Formula; Symmetry; Theory; Remark; Result
MgPt12In3; P4/mmm; ML-r2SCAN; -; atomic volume 15.9 Å³ per atom
NiGe (101) (Pnma) on InSb (110) (F-43m); -; ML-r2SCAN+rVV10; -; minimum distance across the interface d_min 2.53 Å
In₂K₂Te₃; C2/m; ML-r2SCAN+rVV10; -; energy offset between the first and second valence bands 0.560 eV
Y2CoPt3Ni4; P-4m2; ML-r2SCAN; -; atomic volume 15.5 Å³ per atom
Ga₂Pt₂La; Fddd; ML-r2SCAN; -; interband part of Im ε(ω) at a photon energy of 1.5 eV 17.0
Y₂Sr₂Se₅; P-3m1; ML-r2SCAN+rVV10; -; electron effective mass in the ab plane 0.46 m0
NiGe₄Pt₃; R-3m; ML-r2SCAN+rVV10; -; spontaneous magnetization 0.022 T
Al₂Pd₄ZrLa; P-6m2; ML-r2SCAN; -; second-order elastic constant C33 158 GPa
YSn5Rh2; Immm; ML-r2SCAN; -; lowest principal unscreened plasma frequency 3.26 eV
CoMn₃Nb₄; Pmmm; ML-r2SCAN; -; unscreened Drude plasma energy 4.19 eV
Ga₃Zn₄La₂Ge; Pm; ML-r2SCAN; -; ⟨ε2^inter⟩ (800–2500 nm) 37.4
BiSn₁₀Al₂Sr₂S₄O₁₂; C2/m; ML-r2SCAN+rVV10; -; SOC-corrected cohesive energy 4.68 eV/atom
InAu₅Sr₆; Immm; ML-r2SCAN; -; ⟨ε2^inter⟩ (800–2500 nm) 24.0
Sb(0001) on BP(110) (zinc blende structure); -; ML-r2SCAN+rVV10; this method failed a lab check; effective work of adhesion min(W_sep, 2γ_metal) 0.52 J m⁻²
Ag₃Si₃Ga₂P₂S₆; Cm; ML-HSE06; -; predicted direct band gap 1.63 eV
Al₁₅CrTi₁₆; P4/mmm; ML-r2SCAN; -; reflectance at a wavelength of 650 nm 54.4 %
RhHgCa₂O₆; C2/m; ML-r2SCAN; -; predicted hydrostatic deformation potential of the gap (dE_g/dlnV) 0.57 eV
Mg₄SnGe₂B₃Pd₃Pt₅; P1; ML-r2SCAN; -; absorption cross section per unit volume of a small sphere in water from 700 to 1350 nm 5.28 μm²/μm³
Li₃Sb₃US₈; R-3m; ML-r2SCAN+rVV10 shifted to the HSE06 gap; -; maximum theoretical PV efficiency for a 0.5-micrometer-thick absorber (direct absorption only) 18.5 %
Rh₁₆Zn₂MgY; P6₃/mmc; ML-r2SCAN; -; inverse volume compressibility 213 GPa
ZrAg₈O₆; R-3; ML-r2SCAN; -; electron effective mass in the ab plane 0.59 m0
Ga₄Mn₃Ni; Pmmm; ML-r2SCAN; -; lowest plasmon energy 16.1 eV
Ba₃Y₄; I4/mmm; ML-r2SCAN; -; width of the photon-energy range with hyperbolic dispersion 0.000 eV
Au₄Pd₄VAl₂Nb₅; P4/mmm; ML-r2SCAN; -; second-order elastic constant C33 224 GPa